Estimates, from a fitted model

Columns: ML-estimated energy gap [eV]; ML-estimated Young's modulus [GPa]; ML-estimated highest phonon frequency [cm⁻¹]; ML-estimated formation enthalpy per atom [eV/atom]; ML-estimated total thermal conductivity [W/(m K)]
MnVS5Bi is 0.9, 50.0, 410, -0.74, 1.18
Pr3Mo4FO16 is 3.5, 90, 950, -2.7, 1.83
Sr2BiN2Cl (Pnma, No. 62) is 1.6, 65, 660, -1.1, 1.60
Bi7S6Cl9 is 2.0, 37.1, 330, -0.75, 0.85
InCu3Se3 is 0.9, 55, 230, -0.39, 1.12
Tl0.85Cu0.15BSe3 is 1.5, 27.1, 810, -0.26, 0.81
AlV(SeO4)2 is 2.8, 86, 1000, -1.8, 2.34
BaH2O4Si (R-3, No. 148) is 6.9, 70, 2400, -2.5, 1.96